Values estimated by a neural network for possibly hypothetical materials (not first-principles results)

Cs2Au3Pd3 (R-3m), (01-111) surface by ML-r²SCAN => WF 2.99 eV
Pd6Ag5Bi (Immm), (100) surface by ML-r2SCAN+rVV10 => WF 4.68 eV
Rh2MnZr (Fm-3m), (211) face by ML-r²SCAN => WF 3.81 eV
Al7Au2Co (P4/mnc), (113) face by ML-r²SCAN => WF 4.31 eV
Ca2ScAlSiRh (P4mm), (001) surface by ML-r²SCAN => WF 2.49 eV
Ir2AuSi2 (P4/nmm), (112) face by ML-r²SCAN => WF 5.06 eV
Bi2Mg (Cmcm), (130) face by ML-r2SCAN+rVV10 => WF 4.05 eV
Fe2TbSiC (C2/c), (100) face by ML-GGA-PBEsol => WF 3.54 eV
Eu2Ge (I4/mmm), (101) surface by ML-r2SCAN+rVV10 => WF 2.37 eV
NiFe4 (I4/m), (110) face by ML-r²SCAN => WF 4.00 eV
Pd6V2C (P63/mmc), (10-12) face by ML-r²SCAN => WF 4.62 eV
Tl5Te3 (I4/mcm), (100) surface by ML-r2SCAN+rVV10 => WF 4.27 eV
Ga4Ca (I4/mmm), (110) face by ML-r²SCAN => WF 3.87 eV
Mg2Ru5Si4 (Pbam), (110) surface by ML-r²SCAN => WF 4.30 eV
Rh3PuN (Pm-3m), (111) face by ML-r²SCAN => WF 4.29 eV
Be2OsCu3Zr3 (P4322), (110) face by ML-r²SCAN => WF 3.63 eV
Al3Ti2Zr3 (P63/mcm), (11-22) face by ML-r²SCAN => WF 3.83 eV
YMnGe (P4/nmm), (001) surface by ML-r²SCAN => WF 2.81 eV
Ag2Li5As (P4/mmm), (111) face by ML-r²SCAN => WF 2.98 eV
ThY6CaON7 (P4/mmm), (100) face by ML-r²SCAN => WF 1.61 eV
Zr3C (Cmme), (100) face by ML-r²SCAN => WF 3.46 eV
AsSe (P-3m1), (10-10) surface by ML-r2SCAN+D4 => WF 4.76 eV
Be4CTe3 (R-3m), (01-18) face by ML-r²SCAN => WF 4.70 eV
FeTa2 (I4/mmm), (103) face by ML-r2SCAN+rVV10 => WF 4.61 eV